Estimates, from a fitted model

For each compound: ML-estimated bulk modulus [gigapascals]; ML-estimated formation enthalpy per atom [eV atom⁻¹]
Ba0.22La0.78ScO2.833 = 155 -3.85
B6Co (Pm-3m) = 215 -0.06
C6Ca3Na10O24Ru2 = 59 -2.02
Ba2Bi2La6O12Sb3 = 75 -2.81
Ta0.71W0.29 = 226 -0.06
Ni3S1.92Te0.08 = 125 -0.42
YFeMo = 117 -0.06
Li2Nd4NiO8 = 127 -3.03
Ba25Ni49P33 = 77 -0.80
BrCa2O3Y = 78 -3.37
Ir0.5Cu0.5O2 = 169 -0.69
BNb2Sn = 171 -0.49
O11Sb10Sr8 = 53 -1.97
O3PtSn = 167 -1.28
Na9La4Br3O9 = 52 -2.56
phosphorus monoxide (PO) = 12.5 -1.60